Compound	Space group	Method	Predicted band gap [eV]
AgLaSr2	P4mm, no. 99	ML-r2SCAN	0.00